Estimated by a model fitted to DFT

Q: What does ML-estimated r2SCAN give for interstitial Nb [0] in SiC (P63mc) (4H)?
A: The energy barrier for diffusion (excluding formation) is 2.41 eV.

Q: What does surrogate HSE06 give for interstitial Nb in the 0 charge state in BeO (P63mc) (wurtzite)?
A: The migration energy is 1.64 eV.